1. In0.9375Al0.0625As0.875Sb0.125–In0.6875Al0.0625Ga0.25As0.75Sb0.25 heterointerface, pseudomorphic on In0.3125Al0.375Ga0.3125As0.6875Sb0.3125(001): ML-HSE06 + SOC (remark: this method failed a lab check) hole barrier from the first layer into the second -0.06 eV
2. Nd2O3 (Pnma), Mg on Nd's site: ML-r2SCAN with HSE06 band edges (remark: further charges may be stable; 4f levels left out) transition level above valence band (0/-1) 0.81 eV
3. monoclinic TlCu2Se3 (C2/m, No. 12): ML-HSE predicted band gap 0.00 eV
4. triclinic MnGeAsSe4 (P-1, No. 2): ML-r2SCAN and r2SCAN+rVV10 electronic permittivity 9.3
5. hexagonal Ti4P3S (P6_3/mmc, No. 194): ML-r²SCAN bulk modulus 142 GPa
6. tetragonal Mg2GeGa2 (P4/mbm, No. 127), (001) surface: ML-r²SCAN work function 4.17 eV
7. monoclinic AlSnAsO4 (Cm, No. 8): ML-r2SCAN+rVV10 mean electron effective mass 0.65 electron masses
8. monoclinic ScCd2Cu2RhF14 (C2/m, No. 12), vacant F site: ML-HSE (remark: further charges may be stable) transition level above valence band (0/-1) 3.54 eV
9. monoclinic ZnHf4In (C2/m, No. 12): ML-HSE predicted band gap 0.00 eV
10. orthorhombic SrAgIn3 (Cmcm, No. 63), In and Ag on each other's sites, charge: 0: ML-r²SCAN energy to exchange two nearby atoms 0.21 eV
11. rhombohedral Sr4Y4AlRhO12 (R3m, No. 160): ML-r²SCAN predicted band gap 1.54 eV
12. FeCo2As3 (P21/m): ML-r²SCAN plasma frequency 2.43 eV